Rough figures, taken from calculations and perturbed at random

Crystal; Space group; System; Functional; Remark; Result
ferroelectric orthorhombic hafnium dioxide; -; defect pair of titanium incorporated on the hafnium sublattice and the hafnium vacancy; approximate DFT-HSE06; "Ti_Hf–v_Hf(-6) may not be converged; Ti_Hf–v_Hf can rearrange into a lower defect; v_Hf(-4) may not be converged; v_Hf can rearrange into a lower defect"; pair binding energy for Ti_Hf²⁻ + V_Hf⁴⁻ → (Ti_Hf–V_Hf)⁶⁻ (positive means attraction) -1.12 eV
zincblende gallium(III) phosphide; F4̄3m; defect pair of zinc incorporated on the gallium sublattice and the gallium vacancy; approximate DFT-HSE06; "Zn_Ga–v_Ga(-1) can rearrange into a lower defect; the host may rearrange around Zn_Ga–v_Ga(-1); Zn_Ga–v_Ga can rearrange into a lower defect; v_Ga can rearrange into a lower defect"; pair binding energy for Zn_Ga⁻ + V_Ga⁰ → (Zn_Ga–V_Ga)⁻ (positive means attraction) 0.22 eV
monoclinic ordered Hf₀.₅Zr₀.₅O₂; Pc; defect pair of nitrogen incorporated on the oxygen sublattice and silicon incorporated on the hafnium sublattice, atomically ordered alloy; approximate DFT-HSE06; "N_O–Si_Hf(+7) may not be converged; the host may rearrange around N_O(+5); N_O(+5) may not be converged"; pair binding energy for N_O⁵⁺ + Si_Hf⁺ + h⁺ → (N_O–Si_Hf)⁷⁺ (positive means attraction) 3.12 eV
cubic yttrium(III) oxide; Ia3̄; defect pair of nitrogen incorporated on the oxygen sublattice and nitrogen incorporated on the oxygen sublattice; approximate DFT-HSE06; -; pair binding energy for N_O⁻ + N_O⁻ → (N_O–N_O)²⁻ (positive means attraction) -0.7 eV
cuprite dicopper oxide; Pn3̄m; diffusion of interstitial iron, +1 charge state, unpaired electrons: 3; approximate DFT-r2SCAN; "The search reached its limit of time before it had tried every likely hop, so a lower path is likelier than usual; The lowest form's or the saddle's largest moves, in the smaller cell and then in HSE06, add up to over 0.8 Å, so HSE06's value is less sure"; 3D migration barrier 0.44 eV
diamond-cubic germanium; -; defect pair of a substitutional phosphorus impurity and a substitutional sulfur impurity; approximate DFT-HSE06; -; pair binding energy for P_Ge⁺ + S_Ge⁰ → (P_Ge–S_Ge)⁺ (positive means attraction) 1.51 eV
BN; F-43m; vacancy of B next to interstitial H; approximate DFT-HSE06; -; pair binding energy for E_F at the VBM (positive means attraction) 3.52 eV
m-zirconium oxide; -; defect pair of yttrium incorporated on the zirconium sublattice and interstitial hydrogen; approximate DFT-HSE06; -; pair binding energy for neutral pair from neutral constituents (positive means attraction) 5.04 eV